These calculated values have been blurred a little, so none is exact

approximate HSE06 hybrid DFT gives the B(C)-Fᵢ associate in 4H-silicon carbide (space group P6₃mc) (remark: B_C–F_i(+4) may not be converged) an E_bind (Fermi level at the valence band maximum, positive = bound) of 2.78 eV.
approximate HSE06 hybrid DFT predicts that the Hf(Zr)-Ti(Zr) associate in m-zirconium dioxide has an E_bind (neutral defects, positive = bound) of 0.35 eV.
approximate HSE06 hybrid DFT gives the Au(Si)-N(Si) associate in diamond cubic silicon an E_bind ((Au(Si)-N(Si))⁰ from Au(Si)⁰ + N(Si)⁰, positive = bound) of 1.95 eV.
approximate HSE06 hybrid DFT gives the Mg(Ga)-Sn(Ga) associate in cubic gallium arsenide an E_bind (neutral defects, positive = bound) of 1.35 eV.
approximate HSE06 hybrid DFT predicts that As on Si's site next to Mg on Si's site in α-quartz SiO2 (space group P3221) (remark: the host may rearrange around As_Si–Mg_Si(+1); the host may rearrange around Mg_Si(0)) has an E_bind ((As(Si)-Mg(Si))⁺ from As(Si)⁺ + Mg(Si)⁰, positive = bound) of 0.66 eV.
approximate HSE06 hybrid DFT predicts that the Ca(Ga)-Mg(Ga) associate in β-gallium(III) oxide has an E_bind (neutral defects, positive = bound) of 0.39 eV.
approximate HSE06 hybrid DFT gives O on P's site next to Si on Ga's site in zinc-blende GaP (space group F-43m) an E_bind (Fermi level at the valence band maximum, positive = bound) of 0.29 eV.
approximate HSE06 hybrid DFT predicts that Sb on Si's site next to Sn on Ge's site in zinc-blende SiGe (space group F-43m) (an ordered alloy) (remark: Sn_Ge(0) can rearrange into a lower defect) has an E_bind ((Sb(Si)-Sn(Ge))⁺ from Sb(Si)⁺ + Sn(Ge)⁰, positive = bound) of 0.34 eV.
approximate HSE06 hybrid DFT predicts that the S(N)-V(N) associate in wurtzite aluminum nitride (space group P6₃mc) has an E_bind ((S(N)-V(N))³⁺ from S(N)⁺ + V(N)²⁺, positive = bound) of -0.69 eV.
approximate HSE06 hybrid DFT predicts that the Nb(W)-O(Se) associate in 2H-tungsten diselenide has an E_bind (Fermi level at the conduction band minimum, positive = bound) of 0.16 eV.
approximate HSE06 hybrid DFT predicts that a vacancy of Cd next to a vacancy of Cd in zinc-blende CdTe (space group F-43m) (remark: v_Cd–v_Cd can rearrange into a lower defect) has an E_bind ((V(Cd)-V(Cd))²⁻ from V(Cd)²⁻ + V(Cd)⁰, positive = bound) of 1.02 eV.
approximate HSE06 hybrid DFT gives the Cd(Ga)-Fᵢ associate in wurtzite gallium nitride (remark: Cd_Ga–F_i can rearrange into a lower defect; F_i can rearrange into a lower defect) an E_bind ((Cd(Ga)-Fᵢ)²⁻ from Cd(Ga)⁻ + Fᵢ⁻, positive = bound) of 0.19 eV.
approximate HSE06 hybrid DFT predicts that C on O's site next to Y on Zr's site in HfZrO4 (space group Pc) (an ordered alloy) has an E_bind ((C(O)-Y(Zr))⁻ from C(O)⁰ + Y(Zr)⁻, positive = bound) of 0.2 eV.
approximate HSE06 hybrid DFT gives the Al(Ti)-Hᵢ associate in tetragonal STO (space group I4/mcm) (remark: sensitive to the host's soft mode; the perfect host can distort, which the reference lacks) an E_bind ((Al(Ti)-Hᵢ)⁺ from Al(Ti)⁰ + Hᵢ⁺, positive = bound) of 0.26 eV.
approximate HSE06 hybrid DFT gives the Zr(Hf)-Cuᵢ associate in monoclinic hafnia (space group P2₁/c) an E_bind ((Zr(Hf)-Cuᵢ)⁺ from Zr(Hf)⁰ + Cuᵢ⁺, positive = bound) of 0.2 eV.
approximate HSE06 hybrid DFT predicts that Sr on La's site next to a vacancy of O in rhombohedral LaAlO3 (space group R-3c) has an E_bind (neutral defects, positive = bound) of 3.83 eV.
approximate HSE06 hybrid DFT gives C on S's site next to Mo on W's site in 2H-WS2 (space group P63/mmc) an E_bind ((C(S)-Mo(W))²⁻ from C(S)²⁻ + Mo(W)⁰, positive = bound) of -0.04 eV.
approximate HSE06 hybrid DFT predicts that the Cl(O)-Hᵢ associate in cubic copper(I) oxide (space group Pn3̄m) has an E_bind (neutral defects, positive = bound) of 1.7 eV.
approximate HSE06 hybrid DFT gives the Hf(Al)-Y(Al) associate in alpha-aluminum oxide an E_bind (neutral defects, positive = bound) of 0.88 eV.
approximate HSE06 hybrid DFT gives the N(O)-V(Zn) associate in monoclinic IGZO (space group P2/m) (ordered alloy) (remark: N_O–v_Zn(+3) can rearrange into a lower defect; the host may rearrange around N_O–v_Zn(+3); N_O–v_Zn can rearrange into a lower defect; N_O(+4) may not be converged) an E_bind ((N(O)-V(Zn))³⁺ from N(O)⁴⁺ + V(Zn)⁻, positive = bound) of 4.96 eV.
approximate HSE06 hybrid DFT gives the Ga(Sn)-Y(Sn) associate in alpha-tin monoxide (space group P4/nmm) an E_bind ((Ga(Sn)-Y(Sn))²⁺ from Ga(Sn)⁺ + Y(Sn)⁺, positive = bound) of 0.75 eV.
approximate HSE06 hybrid DFT predicts that the Hf(La)-Sr(La) associate in hexagonal lanthana (remark: a level of Hf_La(0) may be missing) has an E_bind ((Hf(La)-Sr(La))⁻ from Hf(La)⁰ + Sr(La)⁻, positive = bound) of 0.48 eV.
approximate HSE06 hybrid DFT gives the B(Si)-Si(N) associate in β-silicon nitride (remark: B_Si–Si_N can rearrange into a lower defect) an E_bind ((B(Si)-Si(N))⁺ from B(Si)⁰ + Si(N)⁺, positive = bound) of 2.66 eV.
approximate HSE06 hybrid DFT predicts that the N(O)-V(Zn) associate in wurtzite zinc oxide (space group P6₃mc) (remark: N_O–v_Zn can rearrange into a lower defect) has an E_bind ((N(O)-V(Zn))⁺ from N(O)⁺ + V(Zn)⁰, positive = bound) of 3.99 eV.
approximate HSE06 hybrid DFT gives the O(P)-Zn(In) associate in zinc-blende indium phosphide an E_bind (neutral defects, positive = bound) of 1.7 eV.